Rough figures, taken from calculations and perturbed at random

Q: What does approximate HSE06 give for the Mg_Zn-V_Zn complex in InGaZnO4 [P2/m] (an ordered alloy) (remark: the host may rearrange around Mg_Zn–v_Zn(+1); a lower state of Mg_Zn–v_Zn(+1) may be missing)?
A: The E(+1/-2) − E_VBM is 1.35 eV.

Q: What does approximate HSE06 give for a nearest-neighbor pair of a Mg atom occupying a B site and a Mg atom occupying a B site in bulk hexagonal BN (remark: Mg_B–Mg_B(+2) can rearrange into a lower defect; the host may rearrange around Mg_B–Mg_B(+2); Mg_B–Mg_B can rearrange into a lower defect)?
A: The binding energy (positive if they attract) (Fermi level at the valence band's top) is 2.16 eV.

Task: estimate the approximate HSE06 result for an oxygen atom occupying a nitrogen site paired with an oxygen atom at an interstitial site in β-Si3N4.
Answer: transition level below conduction band (-1/-3) 0.41 eV

Task: estimate the approximate HSE06 result for O on C's site next to a vacancy of Si in 4H-SiC (remark: v_Si can rearrange into a lower defect).
Answer: defect-pair binding energy for O_C(0) + v_Si(-2) → O_C–v_Si(-2) 4.78 eV

Q: What does approximate HSE06 give for the first-neighbour pair formed by a single Al atom replacing Hf and a single Ta atom replacing Hf in polar orthorhombic HfO2?
A: The location of ε(+2/+1) above the valence band edge is 0.95 eV.

Q: What does approximate HSE06 give for Mg at a Hf site paired with substitutional Mg on the Hf sublattice in Hf0.5Zr0.5O2 in hafnia's polar orthorhombic form, with Hf and Zr in alternate (001) planes (remark: Mg_Hf–Mg_Hf(-4) can rearrange into a lower defect; Mg_Hf–Mg_Hf(-4) may not be converged)?
A: The binding energy (positive if they attract) (Mg_Hf(-2) + Mg_Hf(-2) → Mg_Hf–Mg_Hf(-4)) is -0.42 eV.

Task: estimate the approximate HSE06 result for substitutional Sn on the Ga sublattice beside substitutional As on the Ga sublattice in zinc-blende GaAs.
Answer: reaction energy gain for As_Ga(+2) + Sn_Ga(+1) → As_Ga–Sn_Ga(+3) -0.69 eV

Q: What does approximate HSE06 give for the Ga_Zr-N_O complex in monoclinic ZrO2?
A: The energy gain upon Ga_Zr(-1) + N_O(+4) → Ga_Zr–N_O(+3) is 2.52 eV.

Q: What does approximate HSE06 give for the N_O-Si_La complex in A-type La2O3 (remark: N_O–Si_La(+5) may not be converged; N_O(+4) may not be converged)?
A: The charge-conserving binding energy for N_O(+4) + Si_La(+1) → N_O–Si_La(+5) is 0.71 eV.

Task: estimate the approximate HSE06 result for interstitially diffusing Pt carrying total charge 0 in Ga2O3 [C2/m] (β-phase).
Answer: migration barrier (along [0 1 0]) 1.12 eV

Task: estimate the approximate HSE06 result for the 1NN complex of the Ga-on-Si substitution with Al on the Si sublattice in diamond cubic Si [Fd-3m].
Answer: position of the -1/-2 level above the VBM 1.22 eV

Q: What does approximate HSE06 give for the P_C-C_i complex in diamond (remark: P_C–C_i(+1) is lower with its parts further apart; the host may rearrange around P_C–C_i(-1))?
A: The +1/-1 thermodynamic level below the CBM is 3.36 eV.

Task: estimate the approximate HSE06 result for Sb in interstitial configuration [0] in WS2 [P63/mmc] (bulk 2H, unpaired electrons: 1) (remark: r2SCAN's barrier changed by -0.34 eV from the smaller supercell to the larger, so it may not be converged in the cell's size).
Answer: diffusion barrier (within the (0 0 1) plane) 0.68 eV

Task: estimate the approximate HSE06 result for Na occupying one Sr site and a single Nb atom replacing Ti side by side in tetragonal SrTiO3 (remark: sensitive to the host's soft mode; the perfect host can distort, which the reference lacks).
Answer: pair binding energy (Na_Sr(-1) + Nb_Ti(+1) → Na_Sr–Nb_Ti(0)) -0.27 eV

Q: What does approximate HSE06 give for the nearest-neighbour configuration of the Al vacancy and the O monovacancy in theta-Al2O3?
A: The location of ε(-1/-2) above the valence band edge is 5.61 eV.

Task: estimate the approximate HSE06 result for substitutional Y on the Al site directly beside Sc on the Al sublattice in wurtzite AlN [P63mc].
Answer: association energy for Sc_Al(0) + Y_Al(+1) → Sc_Al–Y_Al(+1) -0.31 eV